Neural-network predictions for materials that may not exist:

compound, theory, ΔE_v (YNbO4 relative to MoS2) [eV]
C2/c YNbO4(22-1) on P63/mmc MoS2(0001), ML-r2SCAN+rVV10 with HSE06 band edges, -2.3